## La₅Pt₃Cu₂Al₁₅ (I4mm, no. 107)
ML-r²SCAN results
B0: 92 GPa

## Cs₂CdGe (Cmcm, no. 63)
ML-r²SCAN results
B0: 12.8 GPa

## La₂RuOs₃ (R3̄m, no. 166)
ML-r²SCAN results
B0: 181 GPa

## Mn₂RhSb (Imm2, no. 44)
ML-r²SCAN results
B0: 111 GPa

## La₈CuAg₂ (C2/m, no. 12)
ML-r²SCAN results
B0: 33.7 GPa

## NaHP2O6 (C2/c)
ML-r²SCAN results
B0: 38.2 GPa

## Sr₂Ca₄ZrSc₁₀TaO₂₄ (C2/m, no. 12)
ML-r²SCAN results
B0: 156 GPa

## Mn₄Y₃Ge₂ (P1̄, no. 2)
ML-r²SCAN results
B0: 69 GPa

## SrBiZnVO₆ (Pnma, no. 62)
ML-r²SCAN results
B0: 71 GPa

## HfTaNb (P4/nmm, no. 129)
ML-r²SCAN results
B0: 142 GPa

## KNi₃S₃ (P6₃/m, no. 176)
ML-r2SCAN+rVV10 results
B0: 38.6 GPa

## Mg₁₄CuBi (P6̄m2, no. 187)
ML-r²SCAN results
B0: 42.5 GPa